Machine-learning estimates for known or invented materials (not first-principles results):

When NbSnF6 (R-3) is calculated with ML-r2SCAN+rVV10, the E_form is -2.93 eV atom⁻¹.